# ML estimates for known or invented materials (not calculations)

Calculations on Pt<sub>4</sub>PdZnAl<sub>3</sub>Mg [P4mm] with ML-DFT-r2SCAN yield an interband ε2 (0.5 eV) of 61.

Calculations on Rh<sub>2</sub>Sc<sub>3</sub>Ge<sub>4</sub> [C2/m] with ML-DFT-r2SCAN yield an interband ε2 (0.5 eV) of 54.

Calculations on AgRu<sub>2</sub>Hf<sub>3</sub> [P4/mmm] with ML-DFT-r2SCAN yield an interband ε2 (0.5 eV) of 39.9.

Calculations on ScCrRuP2 [I-4m2] with ML-DFT-r2SCAN yield an interband ε2 (0.5 eV) of 40.3.

With ML-DFT-r2SCAN, we obtain for BaTi6Zn3Ni6Sn2 [P4/mmm] an interband ε2 (0.5 eV) of 46.

With ML-DFT-r2SCAN, we obtain for Al<sub>8</sub>InBa<sub>3</sub> [R3m] an interband ε2 (0.5 eV) of 105.

With ML-DFT-r2SCAN, we obtain for IrTm<sub>2</sub>Si<sub>2</sub> [C2/m] an interband ε2 (0.5 eV) of 36.0.

With ML-DFT-r2SCAN, we obtain for CoNi<sub>2</sub>Ge<sub>28</sub>Rh<sub>23</sub>Au<sub>7</sub> [R-3m] an interband ε2 (0.5 eV) of 52.

Calculations on Au<sub>10</sub>Ga<sub>2</sub>Zn<sub>2</sub>AlBa [Pbam] with ML-DFT-r2SCAN yield an interband ε2 (0.5 eV) of 104.

With ML-DFT-r2SCAN, we obtain for Mg2AlGe [Amm2] an interband ε2 (0.5 eV) of 10.0.

Calculations on Sc<sub>4</sub>AgS<sub>6</sub> [Cmcm] with ML-DFT-r2SCAN yield an interband ε2 (0.5 eV) of 5.5.

Calculations on Cu<sub>2</sub>Zr [I4/mmm] with ML-DFT-r2SCAN yield an interband ε2 (0.5 eV) of 33.9.

Calculations on In<sub>2</sub>PtPdBa [P4/nmm] with ML-DFT-r2SCAN yield an interband ε2 (0.5 eV) of 70.

Calculations on Ni<sub>3</sub>CdMg<sub>6</sub>Sb<sub>5</sub>N [Amm2] with ML-DFT-r2SCAN yield an interband ε2 (0.5 eV) of 39.3.

Calculations on AuMg<sub>2</sub>Ba<sub>8</sub> [C2/m] with ML-DFT-r2SCAN yield an interband ε2 (0.5 eV) of 55.

Calculations on CuBa [Pnma] with ML-DFT-r2SCAN yield an interband ε2 (0.5 eV) of 51.